Machine-learning estimates, not calculations

According to ML-estimated HSE06, the 1NN complex of Be at a site normally held by C with Ru on the Si sublattice in 4H-SiC (P63mc) (remark: shallow levels aren't counted) has a depth of the +1/0 level below the CBM of 2.51 eV.
At the estimated HSE06 level, the 1NN complex of the N_i defect with substitutional Al on the Hf site in monoclinic HfO2 (P21/c) shows a complex binding energy with E_F at the host's own trapped hole's level of 2.31 eV.
According to estimated HSE06, a nearest-neighbor pair of substitutional tantalum on the gallium sublattice and calcium in place of one gallium atom in beta-Ga2O3 has a binding energy (positive if they attract) (between neutral defects) of 3.62 eV.
At the ML-HSE06 level, Fe in place of one Ga atom next to an extra, interstitial Ga atom in wurtzite GaN (remark: shallow levels aren't counted) shows a thermodynamic charge transition level (+3/+2) from the valence band of 0.6 eV.
At the estimated HSE06 level, the H interstitial immediately neighbouring Na on the Si sublattice in α-quartz SiO2 (P3221) shows a binding energy for Na_Si(-1) + H_i(+1) → Na_Si–H_i(0) of 3.16 eV.
According to estimated HSE06, a N interstitial beside a Cr interstitial in Si-I (remark: shallow levels aren't counted) has a +1/0 charge-state transition energy above the VBM of 0.42 eV.
According to ML-predicted HSE06, the +1 state of Pd_i in ZrO2 (P21/c) (monoclinic) has a long-range migration barrier of 2.8 eV.
At the ML-HSE06 level, the Cr interstitial adjacent to Y at a site normally held by Al in wurtzite AlN shows a binding energy of the +1 complex of 0.32 eV.